{"compound": "P4/nmm ZrSiS(001) on I-42m Cu2ZnGeSe4(101)", "method": "ML-r2SCAN+rVV10 with HSE06 band edges", "remark": "this method failed a lab check", "ΦBp [eV]": 0.61}
{"compound": "I-4 Ni3P(110) on Ima2 Ca2Ga2O5(110)", "method": "ML-r2SCAN+rVV10 with HSE06 band edges", "remark": "this method failed a lab check", "ΦBp [eV]": 2.15}
{"compound": "RuO₂ (101) deposited on NaH (100), fit 2", "method": "ML-r2SCAN+rVV10 with HSE06 band edges", "remark": "this method failed a lab check", "ΦBp [eV]": 2.16}
{"compound": "ScAl₃ (110) deposited on AlInP₂ (112) [zincblende (110)]", "method": "ML-r2SCAN+rVV10 with HSE06 band edges", "remark": "this method failed a lab check", "ΦBp [eV]": 1.13}
{"compound": "P63/mmc Cr2AlC(0001) on R-3m MgCN2(01-12)", "method": "ML-r2SCAN+rVV10 with HSE06 band edges", "remark": "this method failed a lab check", "ΦBp [eV]": 3.14}
{"compound": "Bi (011̄2) deposited on RbNdO₂ (0001)", "method": "ML-r2SCAN+rVV10 with HSE06 band edges", "remark": "this method failed a lab check; 4f levels left out", "ΦBp [eV]": 0.78}
{"compound": "Pt (110) deposited on Cu₃TaS₄ (110)", "method": "ML-r2SCAN+rVV10 with HSE06 band edges", "remark": "this method failed a lab check", "ΦBp [eV]": 1.31}
{"compound": "Zr₂InN (0001) deposited on Rb₂S (111), fit 2", "method": "ML-r2SCAN+rVV10 with HSE06 band edges", "remark": "this method failed a lab check", "ΦBp [eV]": 2.03}
{"compound": "TbAs (100) deposited on HfSe₂ (0001)", "method": "ML-r2SCAN+rVV10 with HSE06 band edges", "remark": "this method failed a lab check; 4f levels left out", "ΦBp [eV]": 0.86}
{"compound": "TaB₂ (0001) deposited on trigonal GeO₂ (101̄1)", "method": "ML-r2SCAN+rVV10 with HSE06 band edges", "remark": "this method failed a lab check", "ΦBp [eV]": 5.00}
{"compound": "Fm-3m Pt(110) on P-43m Cu3TaSe4(110), fit 2", "method": "ML-r2SCAN+rVV10 with HSE06 band edges", "remark": "this method failed a lab check", "ΦBp [eV]": 1.09}
{"compound": "AuSn (101̄1) deposited on Cu₂ZnSnSe₄ (100)", "method": "ML-r2SCAN+rVV10 with HSE06 band edges", "remark": "this method failed a lab check", "ΦBp [eV]": 0.52}